Provenance: each value below was estimated by a machine-learned model emulating the named method, and none was calculated or measured. Some random noise has been added.

This section concerns a complex of C at a site normally held by Ge and the Zr interstitial at nearest-neighbour separation in SiGe, ordered as zinc blende (the real alloy is random), whose binding energy (drop in energy from two distant neutral defects to one neutral pair) in ML-HSE06 is about 0.2 eV.
Here the binding energy (cost of moving the two defects far apart, all species neutral) for Ga on the Si sublattice as a nearest neighbour of Co on a host lattice site in Si is given by ML-HSE06 as 0.3 eV.
The short answer is that the ML-HSE06 neutral binding energy (referenced to the two isolated neutral defects, positive if pairing is favoured) for a defect pair in SiGe, ordered as zinc blende (the real alloy is random) with substitutional C on the Si site next to one Li atom in place of a host Si atom is about 0.43 eV.
Our ML-HSE06 estimate of the cumulative binding energy for a vacant site bordered by two Sn and two Ga in substitutional positions in silicon (remark: all defects neutral) is 4.55 eV.
We report the ML-HSE06 pairing energy (isolated neutral defects minus neutral pair, positive if bound) for the Ge vacancy and the Au-on-Si substitution side by side in SiGe, ordered as zinc blende (the real alloy is random) as 1.4 eV.
Property: neutral-pair binding energy; system: SiGe (F-43m) containing As occupying one Si site and a single B atom replacing Si as nearest neighbours; ML-HSE06 value: 1.4 eV.
In this work, the pair binding energy (neutral charge states, negative if unbound) for interstitial F as a nearest neighbour of a single Fe interstitial in Si at the ML-HSE06 level is 0.7 eV.
With exchange and correlation described by ML-HSE06, the neutral-pair binding energy (positive when the pair is more stable than its separate neutral parts) for the nearest-neighbour pair of the Nb_i defect and Br occupying one Ge site in germanium is 2.46 eV.
